Machine-learning estimates, not calculations

KMgF$_{3}$(100) with a Cr$_{5}$B$_{3}$(101) overlayer
functional: surrogate r2SCAN+rVV10
remark: this method failed a lab check: work of separation
work of separation: 0.9 J/m²

P4132 Mo3Al2C(100) on top of Fm-3m Tl2PtCl6(100)
functional: surrogate r2SCAN+rVV10
remark: this method failed a lab check: work of separation
work of separation: 1 J/m²

CdSiAs$_{2}$(110) with a MgWO$_{4}$(010) overlayer
functional: surrogate r2SCAN+rVV10
work of separation: 0.2 J/m²

Hf$_{3}$Te$_{2}$(001) with a LaNi$_{2}$(111) overlayer
functional: surrogate r2SCAN+rVV10
work of separation: 1.1 J/m²